Estimates, from a fitted model

# ML-estimated formation enthalpy [eV/atom]
NaPH2O3: -1.78
Na₂P₂O₄: -2.23
Ce₂Mn₂O₅: -3.02
TbOI: -3.00
Rb2PtBr6: -1.19
Nb6.2Co6.8: -0.18
HfAl₂.₂Zn₀.₈: -0.43
Ca2S3O8: -2.15
Cl₄Gd₂Te: -2.37
K₈Zn₉C₂S₁₆: -1.07
SbIr2: -0.07
HoPS₄ (space group I4₁/acd): -1.21
Yb2W5O13: -2.50
SrPtF₆ (space group R3̄m): -2.56
Sr₄Sb₂O: -1.72
NdLuO₃: -3.83
Y₃Cu: -0.16
CrCo₄: 0.03
Nd₃Sm₅O₁₂: -3.77
Fe₈Cu: 0.04
Cr3O2 (space group Pnma): -1.44
MgAgCl3: -1.58
La₅Au₃: -0.67
AgSb₂: 0.01
CsTl: -0.28
AuPt₅: 0.04
Li₂Fe₃Si: -0.19
PtSb₃: -0.41
Ca₂BNCl₄: -2.07
Y0.99Tm0.01H1.88: -0.78
N2ZnNi: -0.01
Si₀.₄₆Pt₀.₅₄O₂: -1.67